ML-DFT (r2SCAN) predicts that RhZr2NiIr2Al3 (space group No. 38) has a Drude plasma frequency of 3.23 eV.
ML-DFT (r2SCAN) predicts that crystalline Hf3MoN4 on amorphous HfO2 (remark: a learned potential made the glass) has a work of separation with slabs frozen at the interface geometry of 2.45 J/m2.
ML-r2SCAN+rVV10 gives cubic CsF (100) deposited on CrSi2-type TaGe2 (0001), fit 3 (remark: this method failed a lab check) a work of interfacial separation of 0.72 J/m2.
ML-DFT (r2SCAN) predicts that Sc5InAgTe2IrPd3 (space group P4mm) has a compression modulus of 100 GPa.
ML-DFT (r2SCAN) predicts that amorphous Si65La18Ta17 oxynitride with 19% N (remark: a learned potential made the glass) has a formation energy of -2.66 eV per atom.
ML-r2SCAN with hybrid band edges predicts that a GaN channel with a Mg0.6Sn0.4O1.4 dielectric (remark: a learned potential made the glass; this method failed a lab check) has a CBO (Mg0.6Sn0.4O1.4 relative to GaN) of -0.37 eV.
an ML model of a dielectric-dependent hybrid + spin-orbit coupling gives a β-(Al0.75In0.25)2O3/β-AlGaO3 heterostructure, (−201) orientation, at the in-plane lattice constant of β-Al0.5Ga1.5O3 (remark: this method failed a lab check) a valence band lineup (β-Al1.5In0.5O3 measured from β-AlGaO3) of 0.20 eV.
an ML model of a learned potential gives a-Si24.8Y13.9O42.9N18.4 a volumetric mass density of 3.66 g/cm3.
ML-DFT (r2SCAN) gives Mo-Al-B metallic glass (22 at.% Al and 9 at.% B, balance Mo) (remark: a learned potential made the glass; the modulus is about 15% above a fully relaxed glass's) a tensile modulus of 180 GPa.
ML-DFT (r2SCAN) gives Ti4CrZn3 (space group No. 123) an estimated energy gap of 0.00 eV.
ML-DFT (r2SCAN) predicts that a-Hf-Al-Ta-O (cation ratio Hf:Al:Ta = 79:14:7) (remark: a learned potential made the glass) has an ε(0) of 18.0.
ML-hybrid DFT (HSE06) predicts that CaBaW2O8 (space group I-4) has an estimated energy gap of 5.94 eV.
ML-r2SCAN+rVV10 gives a-Si29.9B6.6O51.5N12.1 (remark: a learned potential made the glass) a formation energy of -2.47 eV per atom.
ML-DFT (r2SCAN) gives a dilute Hf impurity in face-centered cubic platinum a heat of solution with respect to the pure elemental solute of -4.50 eV.
ML-DFT (r2SCAN) gives the amorphous SiO2/HfO2 interface modified by an oxide layer of 50 at.% Cs and 50 at.% Te on a cation basis (remark: a learned potential made the glass; this method failed a lab check; the HfO2 is largely crystalline) a ΔV_T of -1.497 V.
ML-DFT (r2SCAN) gives V2ZnCo12Ni3Rh12 (space group No. 123) a ΔH_f of -0.08 eV per atom.
ML-r2SCAN+rVV10 predicts that TcGa2Sn (space group Cmce) has a ΔH_f of -0.12 eV per atom.
ML-DFT (r2SCAN) predicts that LaPd3Si2 (space group No. 12) has a ΔH_f of -0.89 eV per atom.
ML-r2SCAN+rVV10 gives ONi2As (space group No. 63) a shear modulus G of 42.8 GPa.
ML-r2SCAN+rVV10 with HSE06 band edges gives cubic FeCo (110) deposited on tetragonal BaHfN2 (001) (remark: this method failed a lab check) a Φ_Bn of 1.60 eV.
ML-DFT (r2SCAN) predicts that the amorphous SiO2/HfO2 interface modified by an oxide layer of 50 at.% Mg and 50 at.% Gd on a cation basis (remark: a learned potential made the glass; this method failed a lab check; the HfO2 is largely crystalline) has a ΔV_T of -0.399 V.
ML-DFT (r2SCAN) gives the LaIrGeO(110) surface (space group No. 129) a surface energy per unit area of 1.21 J/m2.
ML-HSE06 + spin-orbit coupling gives an In0.6875Al0.3125As0.3125P0.6875/Hg0.1875Zn0.6875Mg0.125Se heterostructure, (110) orientation, at the in-plane lattice constant of InP (remark: this method failed a lab check) a conduction band lineup (Hg0.1875Zn0.6875Mg0.125Se measured from In0.6875Al0.3125As0.3125P0.6875) of -0.35 eV.
ML-DFT (r2SCAN) predicts that the Al2O3/largely disordered Ca3Al interface, with 4.5 O/nm² at the interface (remark: a learned potential made the glass; this method failed a lab check) has an effective work function of 3.12 eV.
ML-DFT (r2SCAN) gives the VMg3(111) surface (space group No. 136) a workfunction of 3.73 eV.
ML-DFT (r2SCAN) predicts that the Be3TaN3(0001) surface (space group No. 187) has an ionization potential (IP) of 3.71 eV.
ML-DFT (r2SCAN) predicts that the (10-14) surface of Ti3ON (space group R-3) has a workfunction of 3.04 eV.
ML-r2SCAN+rVV10 with HSE06 band edges predicts that tetragonal Mo5Si3 (101) deposited on monoclinic CaGa4O7 (100) (remark: this method failed a lab check) has a Φ_Bn of 0.98 eV.
ML-r2SCAN+rVV10 gives the Ni2Sb2Se5(110) surface (space group No. 36) a surface energy per unit area of 0.40 J/m2.
ML-DFT (r2SCAN) gives ZnMoO4 (zinc molybdenum oxide) (space group No. 215) a ΔH_f of -1.90 eV per atom.
ML-r2SCAN+rVV10 predicts that single-layer BiOBr supported on VTe2 has an unrelaxed interfacial cleavage energy of 0.23 J/m2.
ML-DFT (r2SCAN) predicts that SbZr2Cu4Si4 (space group No. 71) has an estimated energy gap of 0.00 eV.